Machine-learning estimates (not first-principles results)

MgMnTi2O6 (R3)
functional: ML-r2SCAN+U and HSE06
electronic permittivity: 4.67

monoclinic Rb2Cr2O7 (C2/c)
functional: ML-HSE06
electronic permittivity: 2.66

orthorhombic CaH2 (Fddd)
functional: ML-r2SCAN
electronic permittivity: 4.05

cubic SmBi3O6 (Ia-3)
functional: ML-r2SCAN
electronic permittivity by r2SCAN: 5.19